# ML estimates for known or invented materials (not calculations)

Task: estimate the ML-r2SCAN+rVV10 with HSE06 band edges result for TiB2 (10-11) on top of Cu3TaSe4 (100) (remark: this method failed a lab check).
Answer: Φ_Bn 1.07 eV